Predictions of a model fitted to DFT for known or invented materials.

ML-RPBE run on Ru₄Ir₇Ge₆ (Im-3m, #229), (211) facet finished: adsorption energy of C by RPBE = 1.82 eV
ML-RPBE run on Ru2Ge (Pnma), (210) surface finished: adsorption energy of N by RPBE = -0.40 eV